Rough figures, taken from calculations and perturbed at random

Calculations on the Be_Si-F_i complex in 4H-SiC with approximate HSE06 (remark: Be_Si–F_i can rearrange into a lower defect) yield an energy of the 0/-1 transition above the valence band top of 0.36 eV.